According to ML-HSE06, interstitial Mg in MgHf(PO4)2 (C2/m) (remark: further charges may be stable) has a (+1/0) charge transition level above the VBM of 5.60 eV.

According to ML-HSE06, V$_\text{H}$ in C$_{12}$H$_{18}$Al$_2$Cl$_6$S$_2$ (C2/c) (remark: further charges may be stable) has a (+1/0) charge transition level above the VBM of 0.24 eV.

According to ML-HSE06, Zr$_\text{Er}$ in xenotime ErPO$_4$ (remark: further charges may be stable; 4f levels left out) has a (+1/0) charge transition level above the VBM of 5.20 eV.

According to ML-DD-RSH-CAM, H$_\text{i}$ in LuVO$_4$ (I4$_1$/amd) (remark: further charges may be stable) has a (+1/0) charge transition level above the VBM of 3.34 eV.

According to ML-HSE06, Sb$_\text{W}$ in Ba$_{24}$W$_7$O$_{42}$(SO$_6$) (Fm$\bar{3}$m) (remark: further charges may be stable) has a (+1/0) charge transition level above the VBM of 0.52 eV.

At the ML-r2SCAN with HSE06 band edges level, P on Ge's site in Ru2Ge3 (Pbcn) (remark: further charges may be stable) shows a (+1/0) charge transition level above the VBM of 0.86 eV.

At the ML-r2SCAN with HSE06 band edges level, Si on Ge's site in SnGe3O8 (Immm) (remark: further charges may be stable) shows a (+1/0) charge transition level above the VBM of 0.42 eV.

At the ML-DD-RSH-CAM level, C$_\text{Al}$ in AlN (P6$_3$mc) (remark: further charges may be stable) shows a (+1/0) charge transition level above the VBM of 4.68 eV.

According to ML-HSE06, P$_\text{As}$ in In$_2$AlAsP$_2$ (I$\bar{4}$m2) (remark: further charges may be stable) has a (+1/0) charge transition level above the VBM of 0.01 eV.

According to ML-DD-RSH-CAM, V$_\text{N}$ in Ca$_5$Mo$_2$N$_7$ (P$\bar{1}$) (remark: further charges may be stable) has a (+1/0) charge transition level above the VBM of 2.06 eV.

At the ML-DD-RSH-CAM level, S on P's site in AlSiP3 (Pnma) (remark: further charges may be stable) shows a (+1/0) charge transition level above the VBM of 0.77 eV.

At the ML-HSE06 level, F on O's site in C12H12Br2CdN2O2 (P-1) (remark: further charges may be stable) shows a (+1/0) charge transition level above the VBM of 1.89 eV.

According to ML-r2SCAN+rVV10 with HSE06 band edges, I on Te's site in InGeTe3 (P-31m) (remark: further charges may be stable) has a (+1/0) charge transition level above the VBM of 0.97 eV.

According to ML-HSE06, Sb$_\text{Ge}$ in CaGeO$_3$ (I4$_1$/a) (remark: further charges may be stable) has a (+1/0) charge transition level above the VBM of 3.94 eV.

At the ML-r2SCAN+rVV10 with HSE06 band edges level, Si on Al's site in GaAlSe2 (P-6m2) (remark: further charges may be stable) shows a (+1/0) charge transition level above the VBM of 1.34 eV.

According to ML-HSE06, Bi$_\text{N}$ in Sr(SCN)$_2$ (C2/c) (remark: further charges may be stable) has a (+1/0) charge transition level above the VBM of 1.60 eV.